Within ML-r2SCAN+D3, a-Ge27Ga8Se59Te6 (remark: a learned potential made the glass) is found to have a form. energy of -0.24 eV/atom.

amorphous 65.8SiO2-24.8Sc2O3-6Y2O3-3.4Ta2O5 (mol%) was studied in an ML model of a learned potential, where its mass density equals 3.37 g/cm³.

monoclinic K2Zn3O4 in C2/c was studied in ML-DFT-HSE06, where its estimated band gap equals 3.12 eV.

rhombohedral ScTe in R3m was studied in ML-r2SCAN+rVV10 (remark: without LO-TO splitting), where its highest phonon wavenumber at q = 0 (without LO–TO splitting) equals 225 cm^-1.

Within ML-r2SCAN with HSE06 band edges, the Rh2P–AlGaAs2(001) interface (remark: this method failed a lab check) is found to have a Schottky barrier height for electrons of 0.92 eV.

the Td-WTe2–HfS2 monolayer interface was studied in ML-r2SCAN+rVV10, where its unrelaxed work of separation W_sep equals 0.25 J m-2.

Within ML-RPBE, a (110)-oriented defect chalcopyrite MnGa2S4 surface is found to have a ΔE_H (RPBE) of 0.40 eV.

Within ML-r2SCAN+U, RaCo2(PO4)2 in R-3 is found to have a formation enthalpy of -2.42 eV/atom.

Within ML-r2SCAN+rVV10 with HSE06 band edges, the PtTe–antimonene monolayer interface (remark: this method failed a lab check) is found to have a Schottky barrier height for electrons of 1.11 eV.

Within ML-r2SCAN+rVV10, monoclinic C18H8Ag3N3O3 in C2/c is found to have a G of 8.4 GPa.

triclinic NaLu3MnTi3O12 in P1 was studied in ML-r2SCAN+U, where its estimated band gap equals 1.93 eV.

Within ML-DFT-r2SCAN, monoclinic Sr8Ag2Ge in Cm is found to have a plasma frequency ω_p of 1.51 eV.

a-Y0.54Al0.3Hf0.16O0.725N0.57 was studied in ML-r2SCAN with HSE06's shift (remark: a learned potential made the glass; this method failed a lab check), where its estimated Tauc gap equals 3.57 eV.

P-3m1 PdTe2(0001) on F-43m BAs(110) was studied in ML-r2SCAN+rVV10 with HSE06 band edges (remark: this method failed a lab check), where its Schottky barrier height for electrons equals 1.33 eV.

cubic PtAg3 in Pm-3m was studied in ML-DFT-r2SCAN, where its direction-averaged coefficient of linear thermal expansion (CLTE) at 300 K equals 15.7 ppm/K.

NaLiMn2F6 in R3 was studied in ML-r2SCAN+U, where its effective mass of electrons equals 0.57 m_0.

Within ML-DFT-r2SCAN, the a-Al2O3/IrTi interface (remark: a learned potential made the glass; this method failed a lab check) is found to have an effective work function of 4.01 eV.

Within ML-r2SCAN+rVV10, a (010)-oriented monoclinic C5H7ClN2O3S surface in P2_1/c (from the bulk band edges) is found to have an ionization potential (IP) of 6.09 eV.

Within ML-DFT-r2SCAN, the a-SiO2/Sc3Hf interface (remark: a learned potential made the glass) is found to have an unrelaxed work of separation of 3.94 J m-2.

Within ML-DFT-r2SCAN, tetragonal YZr2Nb2Co5 in P4/mmm is found to have a bulk modulus B_0 of 140 GPa.

tetragonal YNdOS2 in P4/nmm (at 300 K) was studied in ML-r2SCAN+rVV10, where its κ_lat without phonon-isotope scattering equals 6.9 W/mK.

V and Ti on each other's sites in tetragonal Ti3V4 in I4/mmm (charge: 0) was studied in ML-DFT-r2SCAN, where its energy required to interchange two atoms on nearby lattice sites equals -0.01 eV.

GaNb3O9 in Pmc21 was studied in ML-DFT-r2SCAN, where its effective mass of electrons equals 1.41 m_0.

the junction between Sr0.5Pb0.5HfO3 and PbTiO3, (001) orientation, at the in-plane lattice constant of CaZrO3 was studied in an ML model of a dielectric-dependent hybrid with spin–orbit coupling (remark: this method failed a lab check), where its E_c(PbTiO3) - E_c(Sr0.5Pb0.5HfO3) equals -1.35 eV.

Na2HAt in P4/nmm was studied in ML-DFT-HSE06, where its estimated band gap equals 4.10 eV.

cubic KCl in Fm-3m was studied in ML-r2SCAN and r2SCAN+rVV10, where its static dielectric constant ε_0 equals 4.51.

A Cu dopant on a Mg site (CuMg) in orthorhombic MgZnSe2 in Pmc2_1 was studied in an ML model of the study of a defect (r2SCAN, against HSE06's band edges, with one trapped carrier's self-interaction removed) (remark: further charges may be stable), where its defect formation energy (DFE) with E_F at the center of the band gap, under defect-favoring growth conditions equals 0.28 eV.

Within ML-DFT-r2SCAN, a neutral In monovacancy (VIn) in tetragonal Lu5In3O in I4/mcm (In-rich) is found to have a formation energy E_f of 2.79 eV.

Si on Ga's site in LiGaSe2 in I-42d (in the growth that favours it most) was studied in ML-r2SCAN with HSE06 band edges (remark: further charges may be stable), where its defect formation energy at mid-gap equals 0.36 eV.

Within ML-r2SCAN+D4, a (130)-oriented monoclinic BiBaO2Cl surface in C2/c is found to have a specific surface energy of 0.39 J m-2.

orthorhombic AlVO4 in Cmmm was studied in ML-r2SCAN, quasi-harmonic to first order, where its direction-averaged linear expansion coefficient α_L(300 K) computed with the r2SCAN functional equals 8.5 ppm/K.

The (100) surface plane of NOTT-400 (C16H8O10Sc2) (from the bulk band edges) was studied in ML-DFT-HSE06, where its ionization potential (IP) equals 7.49 eV.